Within ML-r2SCAN+rVV10, GaLiRb2P2 (space group Ibam, No. 72) is found to have an electron effective mass of 0.64 m0.
Within ML-r2SCAN+rVV10, C32H26F10N2O4 (space group P-1, No. 2) is found to have an electron effective mass of 7.5 m0.
Ac2ClF5 (space group Immm, No. 71) was studied in ML-DFT-r2SCAN, where its electron effective mass equals 0.53 m0.
Within ML-DFT-r2SCAN, NbBa2CsO5 (space group P2_1/c, No. 14) is found to have an electron effective mass of 1.38 m0.
PbB2O3F2 (space group P31m) was studied in ML-DFT-r2SCAN, where its electron effective mass equals 1.09 m0.
Within ML-DFT-r2SCAN, YGa3H12 (space group Fm-3c, No. 226) is found to have an electron effective mass of 0.66 m0.
Within ML-r2SCAN+rVV10, Te7Pb16SCl16 (space group Pnma, No. 62) is found to have an electron effective mass of 0.53 m0.
Within ML-r2SCAN+rVV10, Ga3S4 (space group P2/c, No. 13) is found to have an electron effective mass of 0.71 m0.